Rough figures, taken from calculations and perturbed at random.

The approximate r²SCAN+rVV10 with HSE06 band edges data give the VBO (film relative to the substrate) for tetragonal digallium pentatelluride (100) covered by wurtzite copper(I) iodide (10-10) as 0.4 eV.
For cubic zinc selenide (100) covered by orthorhombic PdP₂O₆(010), we find the approximate r²SCAN+rVV10 with HSE06 band edges VBO (film relative to the substrate) to be -1.25 eV.
What does approximate r²SCAN+rVV10 with HSE06 band edges give for the VBO (film relative to the substrate) of orthorhombic phosphorus(010) covered by orthorhombic strontium stannate (001)? -2.94 eV.
Method: approximate r²SCAN+rVV10 with HSE06 band edges; property: VBO (film relative to the substrate); structure: tetragonal BaAu₂O₄(110) covered by rhombohedral barium titanate (11-20); value: -0.10 eV.
Within the approximate r²SCAN+rVV10 with HSE06 band edges approximation, the VBO (film relative to the substrate) for hexagonal molybdenum diselenide (0001) covered by cubic boron phosphide (111)B takes the value -0.6 eV.
According to approximate r²SCAN+rVV10 with HSE06 band edges, the VBO (film relative to the substrate) for Fm-3m CaF2(110) on Fd-3m Co3O4(110) equals -4.02 eV.
Going by approximate r²SCAN+rVV10 with HSE06 band edges, the VBO (film relative to the substrate) for orthorhombic BaPdS₂(010) covered by α-CaF₂(111) should be about -5.0 eV.
The value we adopt for the approximate r²SCAN+rVV10 with HSE06 band edges VBO (film relative to the substrate) of cubic cadmium selenide (110) covered by cubic YAG(110) is about -1.9 eV.
With approximate r²SCAN+rVV10 with HSE06 band edges, the VBO (film relative to the substrate) for P-3m1 ThCu2P2(0001) on P63/m Si3N4(0001) is about 0.96 eV.
Q: What is the approximate r²SCAN+rVV10 with HSE06 band edges VBO (film relative to the substrate) for monoclinic Y₂MoO₆(100) covered by kesterite-type CZTS(100)? A: about 1.69 eV.
Property: VBO (film relative to the substrate); system: Pnma BaBr2(100) on R-3c AlF3(01-12); approximate r²SCAN+rVV10 with HSE06 band edges value: 4.22 eV.
For rhombohedral RbSmS₂(10-11) covered by chalcopyrite magnesium germanium phosphide (110) (remark: 4f levels left out), approximate r²SCAN+rVV10 with HSE06 band edges gives the VBO (film relative to the substrate) as 1.2 eV.
The VBO (film relative to the substrate) for hexagonal lithium peroxide (10-12) covered by cubic HfPdSn(110), according to approximate r²SCAN+rVV10 with HSE06 band edges, is about 2.45 eV.
Property: VBO (film relative to the substrate); system: chalcopyrite CaGeN₂(001) covered by cubic gallium phosphide (100); approximate r²SCAN+rVV10 with HSE06 band edges value: about 1.37 eV.
Approximate r²SCAN+rVV10 with HSE06 band edges predicts the VBO (film relative to the substrate) for tetragonal AlInP₂(100) [zincblende (110)] covered by monoclinic gallium oxide (100) to be about -2.9 eV.
The VBO (film relative to the substrate) that approximate r²SCAN+rVV10 with HSE06 band edges assigns to mullite-type Bi₂Al₄O₉(010) covered by tetragonal copper indium sulfide (110) is 1.73 eV.
